Machine-learning estimates, not calculations

With estimated HSE06, we obtain for a S–W defect pair (SO–WAl) in theta-Al2O3 [C2/m, No. 12] an E_bind (neutral defects, positive means attraction) of 0.6 eV.
Calculations on a Li–Sn defect pair (LiHf–SnHf) in m-HfO2 with estimated HSE06 yield an E_bind (neutral defects, positive means attraction) of 0.25 eV.